Neither calculated nor measured, every value below is a machine-learned model's estimate of what the named method would find. Some random noise has been added.

For the Sc_i defect with Sb occupying one Si site as its nearest neighbour in silicon, the defect-pair binding energy (all species neutral, positive for attraction) expected from estimated HSE06 is about 0.1 eV.
Our estimated r2SCAN estimate of the work of adhesion (energy per area to part the interface into relaxed surfaces, leaving the impurity where the energy is lower) for TiN(001) on corundum-type Al2O3(0001) with Mn at 3.1 atoms per nm² between them (remark: not checked against measurements) is 1.16 J/m2.
Question: For one Cr atom in an interstitial position at the junction of NiGa (CsCl type) and SiGe(001) (remark: an idealized interface), what is the bulk-to-interface transfer energy (dopant energy at the best interface site minus that in the semiconductor) in estimated r2SCAN? Answer: -2.24 eV.
If you need the segregation energy (dopant energy at the best interface site minus that inside the semiconductor) for a single vanadium interstitial sitting between the Nb film and the Si(110) surface (remark: an idealized interface), estimated r2SCAN gives about -2.4 eV.
For the interfacial work of separation of an interface holding Cl at 8.7 atoms per nm² between Sr(001) and Zr-ended ZrB2(0001) (aluminium diboride structure) (remark: this method has passed no lab check, and failed one on pairs that react), estimated r2SCAN+rVV10 yields 0.8 J/m2.
Property: pairwise binding energy; system: Sb at a site normally held by Si and the Fe_i defect in adjacent positions in the Si lattice (remark: all defects neutral); estimated HSE06 value: 0.66 eV.
Q: What is the estimated r2SCAN+rVV10 separation energy per unit area (after relaxation, impurity kept on the side that minimizes the energy) for the Ta(110)/baddeleyite-type HfO2(001) interface after the addition of 13.3 atoms of B per square nanometre (remark: this method failed a lab check: a work of adhesion's change between two substrates)? A: 1.8 J/m2.
